Output of a DFT surrogate for known or invented materials (not first-principles results)

Task: estimate the ML-r2SCAN meta-GGA result for ErPtBa in F-43m.
Answer: phonon contribution to the Helmholtz free energy (T = 100 K) 2 meV atom⁻¹

Q: What does ML-r2SCAN meta-GGA give for tetragonal PZrSi in I4/mmm, #139?
A: The phonon contribution to the Helmholtz free energy (T = 100 K) is 44 meV atom⁻¹.

Task: estimate the ML-r2SCAN+U result for monoclinic AgV(SO₄)₂ in P2₁, #4.
Answer: phonon contribution to the Helmholtz free energy (T = 100 K) 87 meV atom⁻¹

Q: What does ML-r2SCAN+U give for monoclinic Ca₂MnHfO₆ in C2/m, #12?
A: The phonon contribution to the Helmholtz free energy (T = 100 K) is 63 meV atom⁻¹.